* orthorhombic lithium aluminum oxide Li3AlO3 [C222_1]: ML-r2SCAN hole mass 5.8 m_e